## Rb5BrCl4 (C2/m)
ML-r2SCAN and r2SCAN+rVV10 results
electronic permittivity: 2.31

## Hf4ZrMnAs2 (I4/mcm)
ML-r2SCAN results
formation energy: -0.71 eV per atom

## Cs2SnAs2S6 (P-3)
ML-r2SCAN+rVV10 results
shear modulus: 15.3 GPa

## PrIn2Sn(111) surface (P4/mmm)
ML-r2SCAN results
work function: 3.82 eV

## MgPd3Rh3As4 (P-6m2)
ML-r2SCAN results
bulk modulus: 161 GPa

## Na9Tl3Si2Rh6I36 (P4/nmm)
ML-HSE06 results
predicted band gap: 1.46 eV

## InGaTe2 (P-3)
ML-r2SCAN+rVV10 results
remark: without LO-TO splitting
highest zone-center phonon frequency: 247 cm⁻¹

## film of CdCl2 (0001) [R-3m] on W (110) [Im-3m], lattice match 3
ML-r2SCAN+rVV10 results
remark: this method failed a lab check
work of separation: 0.64 J/m²